# Values estimated by a neural network for materials that may not exist (not simulated directly)

Calculations on amorphous Ni67Hf16Zn17 oxide with ML-r2SCAN (remark: a learned potential made the glass) yield a static relative permittivity of 14.3.
With ML-r2SCAN, we obtain for amorphous (ZrO₂)₀.₇₈₁(SiO₂)₀.₁₅(Y₂O₃)₀.₀₇ (remark: a learned potential made the glass) a static relative permittivity of 19.9.
Calculations on amorphous Hf37Zr32Y31 oxide with ML-r2SCAN (remark: a learned potential made the glass) yield a static relative permittivity of 20.9.
Calculations on amorphous Hf₀.₅₆Ti₀.₂₅Nb₀.₁₉O₁.₂₀₅N₀.₅₉₃ with ML-r2SCAN (remark: a learned potential made the glass) yield a static relative permittivity of 26.6.
With ML-r2SCAN, we obtain for amorphous La41Fe33Hf26 oxide (remark: a learned potential made the glass) a static relative permittivity of 20.8.
Calculations on amorphous Hf19Zn9Te72 with ML-r2SCAN (remark: a learned potential made the glass) yield a static relative permittivity of 23.1.
With ML-r2SCAN, we obtain for amorphous La48Ta46Sr6 oxide (remark: a learned potential made the glass) a static relative permittivity of 20.5.
With ML-r2SCAN, we obtain for amorphous (TeO₂)₀.₈₁(HfO₂)₀.₁₉ (remark: a learned potential made the glass) a static relative permittivity of 19.4.
Calculations on amorphous (SiO₂)₀.₉₅₈(P₂O₅)₀.₀₂₆(Al₂O₃)₀.₀₁₆ with ML-r2SCAN (remark: a learned potential made the glass) yield a static relative permittivity of 3.86.
With ML-r2SCAN, we obtain for amorphous (In₂O₃)₀.₅₅(SnO₂)₀.₃₅₇(SiO₂)₀.₀₉₃ (remark: a learned potential made the glass) a static relative permittivity of 15.2.
With ML-r2SCAN, we obtain for amorphous (SrO)₀.₅₂₉(Ta₂O₅)₀.₁₇₆(ZrO₂)₀.₂₉₄ (remark: a learned potential made the glass) a static relative permittivity of 15.9.
Calculations on amorphous Si69Zr31 oxynitride with 44% N with ML-r2SCAN (remark: a learned potential made the glass) yield a static relative permittivity of 11.1.
Calculations on amorphous Sr₀.₇₇Al₀.₂₃O₀.₈₂₅N₀.₁₉₃ with ML-r2SCAN (remark: a learned potential made the glass) yield a static relative permittivity of 14.3.
With ML-r2SCAN, we obtain for amorphous Al₆₂Nb₆Se₁₇S₁₅ (remark: a learned potential made the glass) a static relative permittivity of 12.7.
With ML-r2SCAN, we obtain for amorphous Si₂₉Sb₂₄Se₄₇ (remark: a learned potential made the glass) a static relative permittivity of 11.1.
Calculations on amorphous (ZnO)₀.₆₆(SiO₂)₀.₃₄ with ML-r2SCAN (remark: a learned potential made the glass) yield a static relative permittivity of 9.0.